a-Hf0.71Ge0.29O0.839N0.774
functional: ML-r²SCAN+rVV10
remark: a learned potential made the glass
formation energy per atom (E_form): -2.26 eV per atom

Ni78P17Mg5 metallic glass
functional: ML-DFT-r2SCAN
remark: a learned potential made the glass
formation energy per atom (E_form): -0.24 eV per atom